Estimates from a network trained on simulations for known or invented materials (not calculations)

When amorphous Al₂O₃-La₂O₃-TiO₂ (molar ratio 62.8:14.2:23) is calculated with ML-r2SCAN with HSE06's shift (remark: a learned potential made the glass; this method failed a lab check), the refractive index at 633 nm is 1.841.
We ran ML-r2SCAN with HSE06's shift on amorphous Si₀.₆₉Ca₀.₃₁O₀.₄₃N₀.₈₄ (remark: a learned potential made the glass; this method failed a lab check) and found that its refractive index at 633 nm is 1.902.
When amorphous Te₀.₇₄Ca₀.₂₆O₁.₄N₀.₂₃ is calculated with ML-r2SCAN with HSE06's shift (remark: a learned potential made the glass; this method failed a lab check), the refractive index at 633 nm is 2.067.
When amorphous Y₀.₄₇Ti₀.₃₅Hf₀.₁₈O₁.₀₃N₀.₄₉ is calculated with ML-r2SCAN with HSE06's shift (remark: a learned potential made the glass; this method failed a lab check), the refractive index at 633 nm is 2.356.